Within ML-r²SCAN, PbBiO2Br (space group I4mm) is found to have a formation energy per atom of -1.31 eV per atom.